# Values estimated by a neural network for possibly hypothetical materials

Calculations on a tetragonal ZrS(001)/tetragonal NdOBr(001) junction with ML-r2SCAN+rVV10 (remark: this method failed a lab check) yield a work of separation of 0.3 J/m2.
With ML-r2SCAN+rVV10, we obtain for a HfO2(010) (Pbca)/tetragonal SnO2(110) junction (remark: this method failed a lab check) a work of separation of 2.0 J/m2.
With ML-r2SCAN, without spin-orbit coupling, over all directions, we obtain for Ca2YGa2Si3O12F [P21/m] an electron effective mass m* of 0.5 mₑ.
With ML-r2SCAN+rVV10 with HSE06 band edges, we obtain for Si on As's site in Ca6Sb2AsP [P21/c] (in the growth that favours it most) (remark: further charges may be stable) a defect formation energy with EF halfway between the VBM and CBM of 1.4 eV.
Calculations on NbCd5CN3F2 [P-1] with ML-r2SCAN yield an elastic shear modulus of 19 GPa.
With ML-r2SCAN+rVV10, we obtain for PbTiSe3 [Pnma] an electron effective mass m* of 1.1 mₑ.
With ML-HSE06, we obtain for N16H22O10Pb2 [P-1] an estimated energy gap of 3.7 eV.
With ML-r2SCAN with HSE06's shift, we obtain for amorphous Ge33Sb24Te43 (remark: a learned potential made the glass; this method failed a lab check) an estimated E_Tauc of 0.4 eV.